Q: What does ML-HSE06 + SOC give for Cd$_{0.4375}$Zn$_{0.5625}$Se/Si, coherently strained to (001)-oriented ZnSe (remark: this method failed a lab check)?
A: The valence band offset E$_{v}$(first layer) − E$_{v}$(second layer) is -0.65 eV.

Q: What does ML-HSE06 + SOC give for In$_{0.5625}$Al$_{0.25}$Ga$_{0.1875}$As/Ga$_{0.5}$In$_{0.5}$As, coherently strained to (001)-oriented GaSb (remark: this method failed a lab check)?
A: The valence band offset E$_{v}$(first layer) − E$_{v}$(second layer) is -0.15 eV.

Task: estimate the ML-HSE06 + SOC result for Hg0.125Mg0.875S0.9375Se0.0625/Hg0.3125Zn0.6875Se on GaAs(001) (remark: this method failed a lab check).
Answer: valence band offset E$_{v}$(first layer) − E$_{v}$(second layer) -1.38 eV

Task: estimate the ML-HSE06 + SOC result for In$_{0.875}$Ga$_{0.125}$As$_{0.75}$Sb$_{0.25}$/In$_{0.25}$Al$_{0.375}$Ga$_{0.375}$As, coherently strained to (110)-oriented Al$_{0.25}$Ga$_{0.75}$Sb (remark: this method failed a lab check).
Answer: valence band offset E$_{v}$(first layer) − E$_{v}$(second layer) 0.19 eV

Task: estimate the ML-HSE06 + SOC result for Cd0.0625Mg0.9375Se/Al0.6875Ga0.3125Sb on GaAs(001) (remark: this method failed a lab check).
Answer: valence band offset E$_{v}$(first layer) − E$_{v}$(second layer) -2.49 eV

Task: estimate the ML-HSE06 + SOC result for Ga$_{0.125}$Al$_{0.875}$As/Mg$_{0.0625}$Zn$_{0.9375}$Se, coherently strained to (001)-oriented In$_{0.5625}$Ga$_{0.4375}$As$_{0.3125}$P$_{0.6875}$ (remark: this method failed a lab check).
Answer: valence band offset E$_{v}$(first layer) − E$_{v}$(second layer) 0.57 eV

Q: What does ML-HSE06 + SOC give for ZnTe$_{0.25}$Se$_{0.75}$/In$_{0.5625}$Ga$_{0.4375}$As$_{0.375}$P$_{0.625}$, coherently strained to (001)-oriented In$_{0.25}$Ga$_{0.75}$As (remark: this method failed a lab check)?
A: The valence band offset E$_{v}$(first layer) − E$_{v}$(second layer) is -0.25 eV.

Q: What does ML-HSE06 + SOC give for GaSb/In0.3125Al0.6875As on InAs(110) (remark: this method failed a lab check)?
A: The valence band offset E$_{v}$(first layer) − E$_{v}$(second layer) is 0.80 eV.

Task: estimate the ML-HSE06 + SOC result for Si0.1875Ge0.8125/AlAs on Si(001) (remark: this method failed a lab check).
Answer: valence band offset E$_{v}$(first layer) − E$_{v}$(second layer) 1.04 eV

Q: What does ML-HSE06 + SOC give for In$_{0.4375}$Al$_{0.4375}$Ga$_{0.125}$P$_{0.625}$Sb$_{0.375}$/In$_{0.625}$Al$_{0.1875}$Ga$_{0.1875}$As$_{0.5}$Sb$_{0.5}$, coherently strained to (001)-oriented GaP$_{0.375}$Sb$_{0.625}$ (remark: this method failed a lab check)?
A: The valence band offset E$_{v}$(first layer) − E$_{v}$(second layer) is -0.49 eV.

Task: estimate the ML-HSE06 + SOC result for In$_{0.5625}$Al$_{0.4375}$As$_{0.875}$P$_{0.125}$/In$_{0.1875}$Al$_{0.8125}$As$_{0.6875}$Sb$_{0.3125}$, coherently strained to (001)-oriented GaAs$_{0.5625}$P$_{0.4375}$ (remark: this method failed a lab check).
Answer: valence band offset E$_{v}$(first layer) − E$_{v}$(second layer) -0.33 eV

Task: estimate the ML-HSE06 + SOC result for In$_{0.9375}$Ga$_{0.0625}$As$_{0.125}$P$_{0.875}$/Zn$_{0.0625}$Cd$_{0.9375}$S$_{0.9375}$Se$_{0.0625}$, coherently strained to (001)-oriented InAs (remark: this method failed a lab check).
Answer: valence band offset E$_{v}$(first layer) − E$_{v}$(second layer) 0.83 eV

Task: estimate the ML-HSE06 + SOC result for Zn0.0625Cd0.9375Te/CdTe on CdTe(110) (remark: this method failed a lab check).
Answer: valence band offset E$_{v}$(first layer) − E$_{v}$(second layer) 0.01 eV

Q: What does ML-HSE06 + SOC give for Zn$_{0.625}$Mg$_{0.375}$S$_{0.6875}$Te$_{0.3125}$/InP$_{0.625}$As$_{0.375}$, coherently strained to (001)-oriented AlAs$_{0.6}$Sb$_{0.4}$ (remark: this method failed a lab check)?
A: The valence band offset E$_{v}$(first layer) − E$_{v}$(second layer) is -0.47 eV.

Task: estimate the ML-HSE06 + SOC result for ZnTe$_{0.75}$Se$_{0.25}$/Al$_{0.75}$Ga$_{0.25}$As$_{0.9375}$Sb$_{0.0625}$, coherently strained to (110)-oriented GaSb (remark: this method failed a lab check).
Answer: valence band offset E$_{v}$(first layer) − E$_{v}$(second layer) -0.22 eV

Q: What does ML-HSE06 + SOC give for Al$_{0.8125}$In$_{0.1875}$As/GaAs, coherently strained to (001)-oriented AlAs$_{0.25}$Sb$_{0.75}$ (remark: this method failed a lab check)?
A: The valence band offset E$_{v}$(first layer) − E$_{v}$(second layer) is -0.51 eV.

Q: What does ML-HSE06 + SOC give for In$_{0.375}$Ga$_{0.625}$As$_{0.1875}$Sb$_{0.8125}$/ZnSe, coherently strained to (001)-oriented InAs (remark: this method failed a lab check)?
A: The valence band offset E$_{v}$(first layer) − E$_{v}$(second layer) is 1.19 eV.

Q: What does ML-HSE06 + SOC give for Sn$_{0.09375}$Ge$_{0.90625}$/GaP, coherently strained to (001)-oriented GaAs (remark: this method failed a lab check)?
A: The valence band offset E$_{v}$(first layer) − E$_{v}$(second layer) is 1.03 eV.

Q: What does ML-HSE06 + SOC give for In$_{0.1875}$Al$_{0.125}$Ga$_{0.6875}$As/Si, coherently strained to (110)-oriented Ge (remark: this method failed a lab check)?
A: The valence band offset E$_{v}$(first layer) − E$_{v}$(second layer) is 0.10 eV.

Task: estimate the ML-HSE06 + SOC result for Ga$_{0.5}$In$_{0.5}$P/Al$_{0.875}$In$_{0.125}$P, coherently strained to (110)-oriented GaAs (remark: this method failed a lab check).
Answer: valence band offset E$_{v}$(first layer) − E$_{v}$(second layer) 0.39 eV

Q: What does ML-HSE06 + SOC give for AlP$_{0.6875}$As$_{0.3125}$/Si, coherently strained to (001)-oriented Si (remark: this method failed a lab check)?
A: The valence band offset E$_{v}$(first layer) − E$_{v}$(second layer) is -0.44 eV.

Task: estimate the ML-HSE06 + SOC result for InAs/In$_{0.1875}$Ga$_{0.8125}$As$_{0.0625}$Sb$_{0.9375}$, coherently strained to (001)-oriented ZnTe (remark: this method failed a lab check).
Answer: valence band offset E$_{v}$(first layer) − E$_{v}$(second layer) -0.65 eV

Q: What does ML-HSE06 + SOC give for Al$_{0.75}$Ga$_{0.25}$As$_{0.875}$P$_{0.125}$/Ge$_{0.53125}$Si$_{0.46875}$, coherently strained to (001)-oriented GaAs$_{0.3125}$P$_{0.6875}$ (remark: this method failed a lab check)?
A: The valence band offset E$_{v}$(first layer) − E$_{v}$(second layer) is -0.64 eV.

Task: estimate the ML-HSE06 + SOC result for GaSb/GaAs0.25Sb0.75 on Al0.5625Ga0.4375Sb(001) (remark: this method failed a lab check).
Answer: valence band offset E$_{v}$(first layer) − E$_{v}$(second layer) 0.01 eV

Q: What does ML-HSE06 + SOC give for Ge/Ge, coherently strained to (001)-oriented GaAs$_{0.4375}$P$_{0.5625}$ (remark: this method failed a lab check)?
A: The valence band offset E$_{v}$(first layer) − E$_{v}$(second layer) is 0.00 eV.

Task: estimate the ML-HSE06 + SOC result for In$_{0.3125}$Ga$_{0.6875}$As$_{0.9375}$P$_{0.0625}$/Ga$_{0.5625}$In$_{0.4375}$P, coherently strained to (001)-oriented GaAs (remark: this method failed a lab check).
Answer: valence band offset E$_{v}$(first layer) − E$_{v}$(second layer) 0.57 eV

Q: What does ML-HSE06 + SOC give for AlAs0.4375Sb0.5625/In0.25Ga0.75Sb on InP(001) (remark: this method failed a lab check)?
A: The valence band offset E$_{v}$(first layer) − E$_{v}$(second layer) is -0.96 eV.

Q: What does ML-HSE06 + SOC give for Ga$_{0.5}$In$_{0.5}$P/Mg$_{0.875}$Cd$_{0.125}$S, coherently strained to (001)-oriented GaAs (remark: this method failed a lab check)?
A: The valence band offset E$_{v}$(first layer) − E$_{v}$(second layer) is 1.87 eV.

Q: What does ML-HSE06 + SOC give for InP$_{0.8125}$As$_{0.1875}$/In$_{0.5}$Al$_{0.125}$Ga$_{0.375}$As$_{0.125}$Sb$_{0.875}$, coherently strained to (001)-oriented InP (remark: this method failed a lab check)?
A: The valence band offset E$_{v}$(first layer) − E$_{v}$(second layer) is -1.19 eV.

Task: estimate the ML-HSE06 + SOC result for In$_{0.1875}$Al$_{0.8125}$As$_{0.75}$Sb$_{0.25}$/InP$_{0.8125}$As$_{0.1875}$, coherently strained to (110)-oriented InP (remark: this method failed a lab check).
Answer: valence band offset E$_{v}$(first layer) − E$_{v}$(second layer) 0.21 eV

Task: estimate the ML-HSE06 + SOC result for Ge$_{0.8125}$Si$_{0.1875}$/Si$_{0.8125}$Ge$_{0.125}$Sn$_{0.0625}$, coherently strained to (001)-oriented Si$_{0.875}$Ge$_{0.125}$ (remark: this method failed a lab check).
Answer: valence band offset E$_{v}$(first layer) − E$_{v}$(second layer) 0.47 eV

Q: What does ML-HSE06 + SOC give for Ga$_{0.625}$In$_{0.375}$As/Ga$_{0.5625}$In$_{0.4375}$As, coherently strained to (001)-oriented GaAs (remark: this method failed a lab check)?
A: The valence band offset E$_{v}$(first layer) − E$_{v}$(second layer) is -0.01 eV.